# Surrogate-model predictions

crystal & space group & system & theory & ΔE$_{f}$ [eV] \\
\hline
tetragonal PtSi$_{3}$Sr & #107 & neutral Sr monovacancy (VSr), Sr-rich & ML-r2SCAN & 3.62 \\
rhombohedral Ga$_{2}$N$_{3}$Sc$_{5}$ & #166 & neutral N monovacancy (VN), N-rich & ML-r2SCAN & 4.86 \\
tetragonal AlBe$_{2}$N$_{4}$P & #121 & neutral N monovacancy (VN), N-rich & ML-r2SCAN & 5.32 \\
Lu2U2C5Cl2 & Pnma & neutral C vacancy, C-rich & ML-r2SCAN & 1.72 \\
monoclinic MnO$_{4}$Sr$_{2}$ & #14 & neutral Sr monovacancy (VSr), Sr-rich & ML-r2SCAN+U & 7.62 \\
Ag2CdSnS4 & I-42m & neutral S vacancy, S-rich & ML-r2SCAN & 1.70 \\
Li8SbNb7O24 & R3 & neutral O vacancy, O-rich & ML-r2SCAN & 3.73 \\
rhombohedral Au$_{6}$Mg$_{8}$Zn & #148 & neutral Mg monovacancy (VMg), Mg-rich & ML-r2SCAN & 1.66 \\
monoclinic Cu$_{3}$Na$_{2}$Te$_{5}$ & #3 & neutral Na monovacancy (VNa), Na-rich & ML-r2SCAN+rVV10 & 2.18 \\
CeCoV & C2/m & neutral Co vacancy, Co-rich & ML-r2SCAN & 1.45 \\
tetragonal In$_{2}$Pd$_{2}$Sr & #129 & neutral Pd monovacancy (VPd), Pd-rich & ML-r2SCAN & 1.12 \\
cubic Al$_{16}$N$_{7}$Ti$_{6}$ & #225 & neutral N monovacancy (VN), N-rich & ML-r2SCAN & 2.74 \\